Output of a DFT surrogate for materials that may not exist (not simulated directly)

cubic Sc6Cr2O (space group Fm-3m) | ML-r2SCAN | Pugh ratio (K/G) 1.88
tetragonal RhCu2Fe3 (space group P4mm) | ML-r2SCAN | Pugh ratio (K/G) 2.87